# Values estimated by a neural network for materials that may not exist (not simulated directly)

| Crystal | Symmetry | System | Method | Remark | Result |
|---|---|---|---|---|---|
| tetragonal SrCeIr4Ge4 | P4/mmm, no. 123 | - | ML-r2SCAN meta-GGA | - | B_0 123 GPa |
| orthorhombic Cd3Se2S | Cmc21, no. 36 | - | ML-HSE06 hybrid DFT | - | ΔH_f -0.76 eV per atom |
| rhombohedral Th2AsP(10-14) surface | R-3m, no. 166 | - | ML-r2SCAN meta-GGA | - | surface energy σ 0.91 J m⁻² |
| 77.3HfO2-22.7Y2O3 glass (mol%) | - | - | ML-r2SCAN+rVV10 | a learned potential made the glass | gravimetric density 7.95 g/cm3 |
| tetragonal Ba2HgSe2 | P42/mcm, no. 132 | - | ML-r2SCAN+rVV10 | - | hole effective mass 0.68 mₑ |
| Cd2MnTe3 | Imm2 | (130) surface | ML-r2SCAN+rVV10 | - | IP 5.57 eV |
| cubic Ti2Rh6As | Fm-3m, no. 225 | - | ML-r2SCAN meta-GGA | - | ΔH_f -0.72 eV per atom |
| cubic ZrMnGa24FeSi5(210) surface | F-43m, no. 216 | - | ML-GGA-PBEsol | - | work function Φ 4.36 eV |
| tetragonal CaY9Zn2 | I41/amd, no. 141 | - | ML-r2SCAN meta-GGA | - | predicted bandgap energy 0.00 eV |
| cubic SrTe(100)/tetragonal HfO2(001) | - | - | ML-r2SCAN+rVV10 | this method failed a lab check | work of separation 0.62 J m⁻² |
| AlMg2 | Fm-3m | (110) surface | ML-r2SCAN meta-GGA | - | surface energy σ 0.76 J m⁻² |
| monoclinic Sn6Sb4OTe(31-1) surface | Cm, no. 8 | - | ML-r2SCAN meta-GGA | - | surface energy σ 0.27 J m⁻² |
| amorphous Ta81Al19 oxynitride with 27% N | - | - | ML-r2SCAN meta-GGA | a learned potential made the glass | dielectric constant κ (static) 19.8 |
| InB2AlO6 | C2/m | - | ML-r2SCAN meta-GGA | - | G 95 GPa |
| tetragonal FrRb2GeF7(100) surface | P4/mbm, no. 127 | - | ML-r2SCAN meta-GGA | - | surface energy σ 0.25 J m⁻² |
| two-layer SbS2 | - | - | ML-r2SCAN+rVV10 | this method failed a lab check | work of separation 0.318 J m⁻² |
| rhombohedral ScMgFeAl3 | R-3m, no. 166 | - | ML-r2SCAN meta-GGA | - | B_0 89 GPa |
| tetragonal La2Ir3PdSb4 | P-4m2, no. 115 | - | ML-r2SCAN meta-GGA | - | ΔH_f -0.82 eV per atom |
| YAu2ZnAl2 | P-3m1 | (0001) surface | ML-r2SCAN meta-GGA | - | surface energy σ 1.14 J m⁻² |
| Ba/GaN(000-1) | - | - | ML-r2SCAN meta-GGA | - | areal energy density of the interface 0.75 J m⁻² |
| amorphous SiO2/HfO2 with a mixed-oxide dipole layer (75% Te, 25% Ho) | - | - | ML-r2SCAN meta-GGA | a learned potential made the glass; this method failed a lab check; the HfO2 is largely crystalline | V_th shift -0.687 V |
| monoclinic RbAsS2 | C2/c, no. 15 | - | ML-r2SCAN meta-GGA | without LO-TO splitting | highest-frequency Γ mode without LO–TO splitting 404 cm⁻¹ |
| YPt on amorphous Al2O3 | - | - | ML-r2SCAN meta-GGA | a learned potential made the glass | work of separation W_sep without relaxation 2.48 J m⁻² |
| Ba3Ca3Cu2Pt4Se18 | P4/mmm | - | ML-r2SCAN+rVV10 | - | ΔH_f -1.07 eV per atom |